Formula & Method & Remark & Schottky barrier Φ$_{p}$ [eV] \\
\hline
TiAlN$_{2}$(001) [rock salt (100)] on a Zn$_{2}$PN$_{3}$(100) substrate & ML-r2SCAN+rVV10 with HSE06 band edges & this method failed a lab check & 2.84 \\
Pnma SrRuO3(101) on P212121 As2O5(101) & ML-r2SCAN+rVV10 with HSE06 band edges & this method failed a lab check & 3.41 \\
V$_{6}$Si$_{5}$(110) on a zinc telluride (111)A substrate, lattice match 4 & ML-r2SCAN+rVV10 with HSE06 band edges & this method failed a lab check & 0.84 \\
tantalum carbide (100) on a BaZrN$_{2}$(001) substrate & ML-r2SCAN+rVV10 with HSE06 band edges & this method failed a lab check & 1.30 \\
Pm-3m AuZn(110) on Imma Zn2SnO4(001) [spinel (100)] & ML-r2SCAN+rVV10 with HSE06 band edges & this method failed a lab check & 2.61 \\
P63/mmc Ti(0001) on Pnma Sb2S3(100) & ML-r2SCAN+rVV10 with HSE06 band edges & this method failed a lab check & 1.03 \\
Pt$_{2}$B(0001) on a lithium fluoride (100) substrate & ML-r2SCAN+rVV10 with HSE06 band edges & this method failed a lab check & 5.17 \\
CuAu$_{3}$(111) on a silver metasilicate (010) substrate & ML-r2SCAN+rVV10 with HSE06 band edges & this method failed a lab check & 1.27 \\
R-3m Bi(0001) on P63/mmc CaIn2P2(10-12), fit 4 & ML-r2SCAN+rVV10 with HSE06 band edges & this method failed a lab check & -0.17 \\
YZn(100) on a hexagonal gallium nitride (11-20) substrate & ML-r2SCAN+rVV10 with HSE06 band edges & this method failed a lab check & 2.15 \\
Fm-3m Au(111) on P4/nmm BaZrN2(001) & ML-r2SCAN+rVV10 with HSE06 band edges & this method failed a lab check & 0.37 \\
tungsten disilicide (110) on a SrAs(10-10) substrate & ML-r2SCAN+rVV10 with HSE06 band edges & this method failed a lab check & 0.64 \\